Learned estimates of DFT results for possibly hypothetical materials:

Q: What does ML-HSE06+SOC give for an In0.375Al0.625As/In0.375Al0.625P heterostructure, strained to InAs (110) (remark: this method failed a lab check)?
A: The conduction band offset of In0.375Al0.625P with respect to In0.375Al0.625As is 0.00 eV.